Formula & Symmetry & Functional & Predicted band gap [eV] \\
\hline
KGaH$_{3}$ & P$\bar{1}$ & ML-DD-r²SCANH with spin-orbit coupling & 5.9 \\
CsKNa2Te4 & C2 & ML-hybrid DFT (HSE06) & 1.2 \\
MgCrIrO$_{6}$ & P$\bar{3}$1c & ML-hybrid DFT (HSE06) & 0.4 \\
Y$_{11}$Bi$_{4}$InSe$_{24}$ & P$\bar{1}$ & ML-hybrid DFT (HSE06) & 1.9 \\